Machine-learning estimates, not calculations

BN [F-43m], C on N's site next to Na on B's site; estimated HSE06; binding energy of the complex formed via C_N(-1) + Na_B(-1) → C_N–Na_B(-2): -0.27 eV
rutile GeO2, nitrogen replacing an oxygen atom next to a phosphorus atom occupying a germanium site; estimated HSE06; fixed-charge binding energy for N_O(-1) + P_Ge(+1) → N_O–P_Ge(0): 0.91 eV